{"compound": "As4 Ga4 Hg1 Se1", "space_group": "R3m", "system": "germanium atom occupying an arsenic lattice site (Ge_As)", "method": "ML-HSE", "remark": "further charges may be stable", "(0/-) charge transition level above the VBM [eV]": 0.0}
{"compound": "Mo1 Te2", "space_group": "P6_3/mmc", "system": "nitrogen atom occupying a tellurium lattice site (N_Te)", "method": "ML-r2SCAN+rVV10 with HSE06 band edges", "remark": "further charges may be stable", "(0/-) charge transition level above the VBM [eV]": 0.5}